Approximate values: calculated results with some random noise added.

Based on approximate r2SCAN+rVV10 with HSE06 band edges, the conduction band offset (top layer relative to the bottom layer) for a CH/CaFI van der Waals heterostructure is estimated at 0.51 eV.
Approximate r2SCAN+rVV10 with HSE06 band edges | a SnS₂/CdI₂ van der Waals heterostructure | conduction band offset (top layer relative to the bottom layer) | about -1.43 eV
The approximate r2SCAN+rVV10 with HSE06 band edges value of the conduction band offset (top layer relative to the bottom layer) for PtTeSe on GaSe is -1.03 eV.
Approximate r2SCAN+rVV10 with HSE06 band edges conduction band offset (top layer relative to the bottom layer) for a WTe₂/TiNBr van der Waals heterostructure (remark: unreliable, as it has next to no gap): 0.43 eV.
For a system consisting of ZrNI on In2Se3-oct (remark: unreliable, as it has next to no gap), the approximate r2SCAN+rVV10 with HSE06 band edges conduction band offset (top layer relative to the bottom layer) is 0.94 eV.
